Estimated by a model fitted to DFT

Crystal & Symmetry & System & Theory & Result \\
\hline
α-quartz SiO$_{2}$ & - & Y hopping between interstitial positions, q = +3 & ML-predicted r²SCAN & migration barrier 0.59 eV \\
wurtzite AlN & P6$_{3}$mc & complex formed by Sr at the Al position and Be at the Al position (Sr$_{Al}$–Be$_{Al}$) & ML-HSE06 & binding energy (positive if they attract) (Be_Al(0) + Sr_Al(+1) → Be_Al–Sr_Al(+1)) 1.14 eV \\
monoclinic ZrO2 & P21/c & vacancy of Zr next to interstitial Cr & ML-predicted HSE06 & binding energy (positive if they attract) (v_Zr(-4) + Cr_i(+1) → v_Zr–Cr_i(-3)) 2.8 eV \\
monoclinic HfO$_{2}$ & - & complex formed by an O monovacancy and P at the Hf position (V$_{O}$–P$_{Hf}$) & ML-predicted HSE06 & binding energy (positive if they attract) (between neutral defects) 1.64 eV \\